In place of calculations or measurements, all entries below give a machine-learned model's estimate of what the named method would yield. Some random noise has been added.

Our estimated r2SCAN estimate of the interfacial segregation energy for one B atom in an interstitial position at the buried interface of ZrSi2-covered Si(110) (remark: an idealized interface) is about -3.53 eV.
The short answer is that the estimated r2SCAN minimum segregation energy (interface minus semiconductor interior, at the most favourable site) for an interface between Ru and Si(110) containing a substitutional Sn atom (remark: an idealized interface) is -0.2 eV.
Property: interface segregation energy (referenced to the dopant inside the semiconductor, negative if the best interface site attracts it); system: substitutional Zn at the interface between NbGe2 and SiGe(110) (remark: an idealized interface); estimated r2SCAN value: -1.02 eV.
[estimated r2SCAN] The dopant segregation energy for the Zn interstitial at the boundary between Si(001) and a film of amorphous SiO1.22N0.52 (remark: an idealized interface; a learned potential made the glass) is -1.1 eV.
For the bulk-to-interface transfer energy (dopant energy at the best interface site minus that in the semiconductor) of the N_Ge substitutional defect at the buried interface of Ta2C-covered Ge(111) (remark: an idealized interface), estimated r2SCAN yields -3.3 eV.
What does estimated r2SCAN give for the bulk-to-interface segregation energy of a single Ga atom replacing Ge placed at the VRh-on-Ge(001) interface (remark: an idealized interface)? -0.6 eV.
Result for P at a site normally held by Si in the interfacial region of V3Si/Si(110) (remark: an idealized interface), estimated r2SCAN level, segregation energy per dopant atom: -1.00 eV.
Evaluating the segregation energy (dopant energy at the best interface site minus that inside the semiconductor) for amorphous ZrO1.71N0.19 on SiGe3(001) with In on the Si sublattice at the interface (remark: an idealized interface; a learned potential made the glass) with estimated r2SCAN gives 0.1 eV.
Density functional theory with estimated r2SCAN puts the interfacial segregation energy for Ta at an interstitial site at the boundary between Ge(110) and a film of Hf5Si3 (remark: an idealized interface) at -4.5 eV.
This section concerns N substituting for Si at the interface of Si(111) with an overlayer of RhSn (remark: an idealized interface), whose interface segregation energy (referenced to the dopant inside the semiconductor, negative if the best interface site attracts it) in estimated r2SCAN is -2.1 eV.
For the Gd5Si3/Si(111) interface with the B_Si substitutional defect (remark: an idealized interface), estimated r2SCAN gives the segregation energy per dopant atom as about -0.7 eV.
Based on estimated r2SCAN, the energy of segregation (dopant at the optimal interface site minus dopant in the semiconductor) for a substitutional Se atom at the Ge(111) face beneath a layer of Nb (remark: an idealized interface) is estimated at about -2.54 eV.
If you need the interfacial segregation energy (energy at the preferred interface site, taking the semiconductor interior as zero) for substitutional Zn at the interface between PdIn and SiGe(001) (remark: an idealized interface), estimated r2SCAN gives -1.49 eV.
Q: What is the estimated r2SCAN interface segregation energy (referenced to the dopant inside the semiconductor, negative if the best interface site attracts it) for the B_Ge substitutional defect at the Ge(001) face beneath a layer of NiSi2 (remark: an idealized interface)? A: about -1.40 eV.
Entry for an extra B atom between lattice sites placed at the ErAs (rock salt)-on-Si(001) interface (remark: an idealized interface): estimated r2SCAN interfacial segregation energy (energy at the preferred interface site, taking the semiconductor interior as zero) = -3.01 eV.
Estimated r2SCAN interface segregation energy (referenced to the dopant inside the semiconductor, negative if the best interface site attracts it) for Sb occupying one Si site at an interface site in the RhSi/Si(001) stack (remark: an idealized interface): -0.88 eV.
